ML estimates for possibly hypothetical materials (not first-principles results):

Task: estimate the ML-r2SCAN+rVV10 with HSE06 band edges result for trigonal Ge2As2Te5(0001) with a perovskite YCrO3(110) overlayer.
Answer: CBO (YCrO3 relative to Ge2As2Te5) 2.54 eV

Task: estimate the ML-r2SCAN+rVV10 with HSE06 band edges result for cubic AlP(110) with an orthorhombic LaInO3(100) overlayer.
Answer: CBO (LaInO3 relative to AlP) 0.02 eV

Task: estimate the ML-r2SCAN+rVV10 with HSE06 band edges result for P4/nmm LaOCl(001) on R-3c InF3(11-20), fit 2.
Answer: CBO (LaOCl relative to InF3) 2.17 eV

Q: What does ML-r2SCAN+rVV10 with HSE06 band edges give for monoclinic Ba3As14(010) with a chalcopyrite AgAlTe2(101) overlayer?
A: The CBO (AgAlTe2 relative to Ba3As14) is 0.46 eV.

Task: estimate the ML-r2SCAN+rVV10 with HSE06 band edges result for tetragonal BaCu2O2(001) with a cubic BP(110) overlayer.
Answer: CBO (BP relative to BaCu2O2) -0.92 eV

Task: estimate the ML-r2SCAN+rVV10 with HSE06 band edges result for tetragonal CuAlS2(101) with a tetragonal KAgO(110) overlayer.
Answer: CBO (KAgO relative to CuAlS2) -0.56 eV

Task: estimate the ML-r2SCAN+rVV10 with HSE06 band edges result for tetragonal AgAlS2(110) with a monoclinic LuNbO4(110) overlayer.
Answer: CBO (LuNbO4 relative to AgAlS2) 0.16 eV

Q: What does ML-r2SCAN+rVV10 with HSE06 band edges give for P42/nmc HfO2(100) on P-4m2 InGaP2(001) [zincblende (100)]?
A: The CBO (HfO2 relative to InGaP2) is 1.23 eV.

Task: estimate the ML-r2SCAN+rVV10 with HSE06 band edges result for R-3m Ba3Nb2O8(01-12) on Pm-3m PbTiO3(100).
Answer: CBO (Ba3Nb2O8 relative to PbTiO3) 2.26 eV

Q: What does ML-r2SCAN+rVV10 with HSE06 band edges give for rhombohedral LaAlO3(0001) with a fluorite CaF2(111) overlayer, lattice match 2?
A: The CBO (CaF2 relative to LaAlO3) is 1.89 eV.

Task: estimate the ML-r2SCAN+rVV10 with HSE06 band edges result for cubic Mg2Sn(110) with a tetragonal ZrO2(100) overlayer, lattice match 2.
Answer: CBO (ZrO2 relative to Mg2Sn) 0.60 eV

Q: What does ML-r2SCAN+rVV10 with HSE06 band edges give for cubic IrP3(100) with a rhombohedral SrCN2(01-12) overlayer?
A: The CBO (SrCN2 relative to IrP3) is 1.13 eV.

Task: estimate the ML-r2SCAN+rVV10 with HSE06 band edges result for Fd-3m Si(110) on P63mc CdS(0001)A.
Answer: CBO (Si relative to CdS) 0.27 eV

Q: What does ML-r2SCAN+rVV10 with HSE06 band edges give for cubic SrTiO3(110) with a monoclinic Al2O3(100) overlayer?
A: The CBO (Al2O3 relative to SrTiO3) is 3.63 eV.

Q: What does ML-r2SCAN+rVV10 with HSE06 band edges give for orthorhombic Sb2Se3(100) with a hexagonal SrCuAs(0001) overlayer?
A: The CBO (SrCuAs relative to Sb2Se3) is 0.48 eV.

Task: estimate the ML-r2SCAN+rVV10 with HSE06 band edges result for Pm-3m CsCl(110) on C2/c Bi2Se3O10(100).
Answer: CBO (CsCl relative to Bi2Se3O10) 2.78 eV

Task: estimate the ML-r2SCAN+rVV10 with HSE06 band edges result for cubic BaO(100) with an orthorhombic Sr2Si(100) overlayer, lattice match 2.
Answer: CBO (Sr2Si relative to BaO) 0.39 eV

Q: What does ML-r2SCAN+rVV10 with HSE06 band edges give for tetragonal Sr3SiO5(110) with a trigonal La2O3(0001) overlayer?
A: The CBO (La2O3 relative to Sr3SiO5) is -0.86 eV.

Q: What does ML-r2SCAN+rVV10 with HSE06 band edges give for HfO2(011) [Pbca] with a cubic BeSe(110) overlayer?
A: The CBO (BeSe relative to HfO2) is 0.34 eV.

Q: What does ML-r2SCAN+rVV10 with HSE06 band edges give for cubic SiGe(110) with an anti-PbCl2-type Cs2S(100) overlayer?
A: The CBO (Cs2S relative to SiGe) is 1.90 eV.

Q: What does ML-r2SCAN+rVV10 with HSE06 band edges give for I4/mmm CsAuCl3(112) on Fm-3m Na2S(110), fit 2?
A: The CBO (CsAuCl3 relative to Na2S) is -2.89 eV.

Task: estimate the ML-r2SCAN+rVV10 with HSE06 band edges result for R-3 CaSnO3(0001) on Fm-3m Cs2PbCl6(110).
Answer: CBO (CaSnO3 relative to Cs2PbCl6) 3.62 eV

Task: estimate the ML-r2SCAN+rVV10 with HSE06 band edges result for orthorhombic LaYO3(100) with a rhombohedral BaTiO3(11-20) overlayer, lattice match 2.
Answer: CBO (BaTiO3 relative to LaYO3) -2.93 eV

Q: What does ML-r2SCAN+rVV10 with HSE06 band edges give for tetragonal AlGaAs2(100) [zincblende (110)] with a cubic AlP(110) overlayer?
A: The CBO (AlP relative to AlGaAs2) is -0.32 eV.

Q: What does ML-r2SCAN+rVV10 with HSE06 band edges give for cubic BaO(100) with an orthorhombic CaSO4(100) overlayer, lattice match 2?
A: The CBO (CaSO4 relative to BaO) is 1.44 eV.

Q: What does ML-r2SCAN+rVV10 with HSE06 band edges give for cubic BeSe(110) with an orthorhombic RuP2(010) overlayer?
A: The CBO (RuP2 relative to BeSe) is -1.88 eV.

Task: estimate the ML-r2SCAN+rVV10 with HSE06 band edges result for trigonal Si3N4(10-10) with a tetragonal CuAlSe2(110) overlayer.
Answer: CBO (CuAlSe2 relative to Si3N4) -2.72 eV

Q: What does ML-r2SCAN+rVV10 with HSE06 band edges give for cubic MgSe(100) with a trigonal SnSe2(0001) overlayer?
A: The CBO (SnSe2 relative to MgSe) is -2.13 eV.

Q: What does ML-r2SCAN+rVV10 with HSE06 band edges give for cubic ZnSe(100) with an orthorhombic BaNb2O6(021) overlayer, lattice match 2?
A: The CBO (BaNb2O6 relative to ZnSe) is -0.87 eV.

Task: estimate the ML-r2SCAN+rVV10 with HSE06 band edges result for rhombohedral LaAlO3(01-12) with a cubic SrZrO3(110) overlayer.
Answer: CBO (SrZrO3 relative to LaAlO3) -1.14 eV

Task: estimate the ML-r2SCAN+rVV10 with HSE06 band edges result for cubic KBr(100) with an orthorhombic BaMgF4(010) overlayer.
Answer: CBO (BaMgF4 relative to KBr) 0.80 eV

Task: estimate the ML-r2SCAN+rVV10 with HSE06 band edges result for cubic MgAl2O4(110) with a cubic Ge(110) overlayer.
Answer: CBO (Ge relative to MgAl2O4) -2.34 eV